Rough figures, taken from calculations and perturbed at random

monoclinic HfO2, substitutional strontium on the hafnium sublattice beside indium replacing a hafnium atom / approximate HSE06 (remark: the host may rearrange around In_Hf–Sr_Hf(0); the host may rearrange around Sr_Hf(+1)) / energy lowering upon pairing, In_Hf(-1) + Sr_Hf(+1) → In_Hf–Sr_Hf(0): 0.88 eV